- Zr5MoRh4 (space group P4/mmm): ML-r²SCAN Debye temp. 268 K
- Zn3Sc2TeO9 (space group P6_3mc): ML-r²SCAN summed IR intensity ΣI_IR 11379 km/mol